formula; space group; case; functional; remark; result
Zn₆Re₂Sn₃Ru₉Pt₄(011̄2) slab; P3̄m1; -; ML-r2SCAN+rVV10; -; WF 4.85 eV
calcium; Fd3̄m; single titanium impurity atom; ML-r2SCAN; -; solution energy E_sol (elemental solute reference) 1.20 eV
Ca₉Zn₁₂Ga₁₂Sn₄; P2/m; -; ML-r2SCAN; -; bulk elastic modulus 58 GPa
In₂AsN; P4̄m2; N self-interstitial, at the defect's most favorable μ limit; ML-r2SCAN+rVV10 with HSE06 band edges; further charges may be stable; ΔHf (EF = E_VBM + Eg/2) 2.23 eV
amorphous B77P23 oxide; -; -; ML-r2SCAN+rVV10; a learned potential made the glass; E_form -2.45 eV atom⁻¹
non-crystalline silicon-selenium (54 at.% Si and 46 at.% Se); -; -; ML-r2SCAN+rVV10; a learned potential made the glass; E-modulus 34.9 GPa
SrIn₂Se₄; Fddd; La-for-Sr substitution; ML-HSE06; further charges may be stable; (0/+) thermodynamic transition level above the valence band edge 2.53 eV
Pbcn dimolybdenum carbide (010) with a Cmcm Sr₃Sn₂O₇ (100) overlayer; -; -; ML-r2SCAN+rVV10; this method failed a lab check; ideal work of separation (W_sep) 2.02 J m⁻²
ZrNAt(111) slab; Pmmn; from the bulk band edges; ML-HSE06; -; VBM depth below vacuum 5.29 eV
PbSi₂GeTe₄(101̄) slab; Cm; -; ML-r2SCAN+rVV10; -; γ_surf 0.34 J m⁻²
Y3Rh; Pnma; Rh and Y on each other's sites, charge: 0; ML-r2SCAN; -; energy cost of swapping two nearby atoms 3.99 eV
non-crystalline silver-hafnium-antimony-tellurium (27 at.% Ag, 22 at.% Hf, 27 at.% Sb and 24 at.% Te); -; -; ML-r2SCAN; a learned potential made the glass; total dielectric constant (electronic + ionic) 24.8
AlLu₃ gate electrode on alumina; -; -; ML-r2SCAN; "a learned potential made the glass; this method failed a lab check"; effective work function 3.42 eV
chromium (110)/niobium nitride (110) stack; -; -; ML-r2SCAN+rVV10; this method failed a lab check; separation work 3.87 J m⁻²
NiThI₆ bilayer; -; -; ML-r2SCAN+rVV10; this method failed a lab check; work of adhesion (Wad) 0.216 J m⁻²
Sr₃CrRuO₆; C2/c; -; ML-r2SCAN+U; -; average electron effective mass 10.6 m_0